Estimates, from a fitted model

# ML-estimated bulk modulus [GPa]; ML-estimated Debye θ [K]
Cs2Nd2Al2O7 (P321) is 77 325
Ta4As3Ag3O19 is 100 327
Pr₆Ni₇Ga₁₆ (Fm-3m, cubic) is 90 306
Na₀.₉₀₂Li₀.₁Al₁.₀₂₄Si₁.₉₇₉O₆ is 140 769
Cs2SeBr6 is 14 125
Sn7Co3 is 110 309
CaGa6 is 58 278
Ni7C3 is 210 427